At the ML-HSE06 hybrid DFT level, Fr2S (111) (#225) (from the bulk band edges) shows a VBM depth below vacuum of 2.91 eV.